All results below come from a machine-learned surrogate that estimates what the named method would give; none is a calculation or measurement. Some random noise has been added.

Here the interstitial trapping energy for the defect in Si made by adding interstitial Zn to the vacancy-dopant cluster Te3V (remark: all defects neutral) is given by surrogate HSE06 as 2.2 eV.
The short answer is that the surrogate r2SCAN impurity-modified work of separation for an overlayer of TiN(001) on HfC(001) (rock salt structure) with 14.0 atoms of N per square nanometre at the buried interface (remark: not checked against measurements) is about 0.4 J/m².
The entry for the vanadium interstitial in the interfacial region of amorphous ScTaO4/Si(001) (remark: an idealized interface; a learned potential made the glass) records the surrogate r2SCAN segregation energy (best interface site versus semiconductor bulk, negative values favour pile-up) as -1.5 eV.
The surrogate r2SCAN number for the interfacial dopant segregation energy of Pt on Si(111) with an interstitial Ta atom at the interface (remark: an idealized interface) is -2.6 eV.
Surrogate r2SCAN | an extra Pd atom between lattice sites located at the SiGe(110)/IrGe (MnP type) boundary (remark: an idealized interface) | solute segregation energy (energy with the dopant at its preferred interface site less that with it in the semiconductor) | -1.24 eV
The surrogate r2SCAN solute segregation energy (energy with the dopant at its preferred interface site less that with it in the semiconductor) for the Cr3Si (A15)/SiGe(001) heterointerface hosting the Pd interstitial (remark: an idealized interface) is about -1.5 eV.
For the defect-pair binding energy of the nearest-neighbour configuration of Li substituting for Si and Mg on a host lattice site in Si (Fd-3m) (remark: all defects neutral), surrogate HSE06 yields 2.5 eV.
